According to ML-r2SCAN+rVV10 with HSE06 band edges, a Mg substitutional on Cu in orthorhombic La₂CuGaSe₅ [Cmc2₁] (optimal growth conditions for forming the defect) (remark: further charges may be stable) has a formation energy in the +1 charge state with the Fermi level at the valence band maximum of -0.74 eV.